Machine-learning estimates for materials that may not exist (not simulated directly):

formula & space group & method & imaginary part of the interband dielectric function at 0.5 eV \\
\hline
ZnCa$_2$Ge & Fm$\bar{3}$m & ML-r2SCAN & 73 \\
MnInPd$_2$ & P2$_1$/c & ML-r2SCAN & 70 \\